Estimated by a model fitted to DFT

Mg on the C sublattice and an interstitial F atom side by side in 4H-SiC was studied in ML-estimated HSE06, where its fixed-charge binding energy (q = -2) equals 0.79 eV. Within estimated HSE06, the P_O-Sc_Si complex in α-quartz SiO2 in P3221 is found to have a binding energy for P_O(0) + Sc_Si(-1) → P_O–Sc_Si(-1) of 0.47 eV. Within ML-predicted HSE06, Sn occupying one Ge site in the first coordination shell of the Be-on-Si substitution in SiGe, ordered as zinc blende (the real alloy is random) is found to have a fixed-charge binding energy (q = -2) of 0.03 eV. Within surrogate HSE06, B on La's site next to Zn on La's site in hexagonal La2O3 is found to have an association energy for B_La(-2) + Zn_La(-3) → B_La–Zn_La(-5) of 0.08 eV. Within ML-predicted HSE06, B on Mo's site next to Zn on Mo's site in bulk 2H-MoS2 is found to have a binding energy associated with B_Mo(-1) + Zn_Mo(-1) → B_Mo–Zn_Mo(-2) of 0.43 eV. A Cr_i interstitial beside interstitial Cr in silicon was studied in ML-estimated HSE06, where its complex binding energy with E_F at the valence band's top equals 0.21 eV. Within ML-predicted HSE06, Ge at a site normally held by Al paired with Nb substituting for Al at nearest-neighbour distance in wurtzite AlN in P63mc is found to have a binding energy with pair and constituents neutral of 1.06 eV. The C_As-Mg_Al complex in zinc-blende AlAs in F-43m was studied in surrogate HSE06, where its E_B (neutral) equals -0.05 eV. Na on B's site next to interstitial B in bulk hexagonal BN was studied in ML-estimated HSE06, where its energy lowering upon pairing, Na_B(-1) + B_i(+1) → Na_B–B_i(0) equals 3.96 eV. Within ML-estimated HSE06, the N interstitial with interstitial Cu as its nearest neighbour in monoclinic HfO2 in P21/c is found to have an energy gain upon Cu_i(+2) + N_i(+1) → Cu_i–N_i(+3) of -0.03 eV. Within ML-estimated HSE06, Be on Si's site next to Mg on Si's site in zircon, ZrSiO4 is found to have a complex binding energy for total charge -2 of 0.81 eV. A nearest-neighbor pair of a Co atom at an interstitial site and Zn substituting for Al in α-Al2O3 in R-3c was studied in surrogate HSE06, where its binding energy (positive if they attract) (between neutral defects) equals 6.45 eV. Within estimated HSE06, N occupying one Si site and a single As atom replacing Si on neighbouring sites in β-Si3N4 is found to have a binding energy of the complex formed via As_Si(-1) + N_Si(-2) → As_Si–N_Si(-3) of 0.84 eV. Within estimated HSE06, S substituting for N adjacent to an extra C atom between lattice sites in wurtzite GaN in P63mc is found to have a binding energy associated with S_N(+1) + C_i(-1) → S_N–C_i(0) of 0.58 eV. Within estimated HSE06, Ga on In's site next to a vacancy of P in zinc-blende InP is found to have a complex binding energy, Ga_In(0) + v_P(+1) → Ga_In–v_P(+1) of 0.2 eV. B on Ga's site next to interstitial F in beta-Ga2O3 was studied in surrogate HSE06, where its binding energy (positive if they attract) (Fermi level at the host's own trapped hole's level) equals 0.63 eV. A complex of an Al_Ge substitution and Ti on the Ge site in diamond-cubic Ge in Fd-3m was studied in ML-predicted HSE06, where its binding energy in the neutral charge state equals -0.1 eV. The nearest-neighbour configuration of the Na interstitial and substitutional N on the O site in orthorhombic Si2N2O was studied in ML-HSE06, where its binding energy in the neutral charge state equals 4.88 eV. Within ML-HSE06, Nb in place of one Ga atom beside substitutional Ga on the As sublattice in zinc-blende GaAs in F-43m is found to have a binding energy with the Fermi level at the conduction band's bottom of 0.63 eV. Within estimated HSE06, Hf in place of one Ga atom next to a vacant Ga site in CuAu-I ordered InGaAs2 in P-4m2 (an ordered alloy) is found to have a binding energy with the Fermi level at the valence band's top of 0.5 eV. Within ML-predicted HSE06, a nearest-neighbor pair of interstitial fluorine and interstitial chromium in rhombohedral LaAlO3 in R-3c is found to have a binding energy (attraction positive) for Cr_i(+3) + F_i(0) → Cr_i–F_i(+3) of 0.81 eV. The Cu_C-V_C complex in diamond was studied in surrogate HSE06, where its binding energy associated with Cu_C(0) + v_C(0) → Cu_C–v_C(0) equals 7.58 eV. Within ML-HSE06, the nearest-neighbour configuration of an interstitial Co atom and one Sc atom in place of a host B atom in zinc-blende BAs is found to have a binding energy with pair and constituents neutral of 0.31 eV. Nb occupying one Ti site with the C_O substitutional defect as its nearest neighbour in rutile (TiO2) was studied in ML-HSE06, where its fixed-charge binding energy for C_O(-2) + Nb_Ti(+1) → C_O–Nb_Ti(-1) equals 0.3 eV.